compound & symmetry & method & remark & result \\
\hline
FeAl on 3C-SiC(001) & - & ML-r2SCAN with HSE06 band edges & this method failed a lab check & φ$_{Bn}$ 0.37 eV \\
LiGeCl3 & P21/c & ML-r2SCAN and r2SCAN+rVV10 & - & static k value 8.7 \\